Q: What does ML-r²SCAN, quasi-harmonic to first order give for LaAsCa2O6 in C2/m?
A: The αV/3 at 300 K (r2SCAN) is 9 ppm/°C.

Q: What does ML-r²SCAN give for Ga2Ti6ScN11 in P-43m?
A: The conduction-band effective mass is 0.5 m0.

Q: What does ML-r²SCAN give for Mn2Pd3Ru4 in C2/m?
A: The plasma energy is 2.9 eV.

Task: estimate the ML-r²SCAN result for a Ni3Pb/ZrO2 gate stack (remark: a learned potential made the glass; this method failed a lab check).
Answer: gate electrode EWF 4.2 eV

Task: estimate the ML-r²SCAN+U result for a neutral vacant Si site in Ca3Si3Ge2WO14 in C2/c (Si-rich regime).
Answer: defect formation energy 6.3 eV

Task: estimate the ML-G0W0 with spin-orbit coupling result for Sr3HfAg4Mo4O19 in P-1.
Answer: estimated energy gap 4.1 eV

Task: estimate the ML-r²SCAN result for a-Si0.47Al0.46Zr0.07O1.615N0.103 (remark: a learned potential made the glass).
Answer: static relative permittivity 6.8

Q: What does ML-r²SCAN give for AlNi4Si3 in R3?
A: The plasma energy is 3.3 eV.

Q: What does ML-r²SCAN give for NbPSe in Immm?
A: The estimated energy gap is 0.0 eV.

Q: What does ML-r²SCAN give for the (010) surface of YPSe4 in P21/c (from the bulk band edges)?
A: The ionization energy is 6.2 eV.

Task: estimate the ML-r²SCAN result for Pt solute in Au at 500 K.
Answer: GB segregation free energy -0.1 eV

Task: estimate the ML-r²SCAN+rVV10 result for the Tl (0001)–rhombohedral oxyfluoride-type YOF (0001) interface (remark: this method failed a lab check).
Answer: work of separation (WoS) 0.3 J m⁻²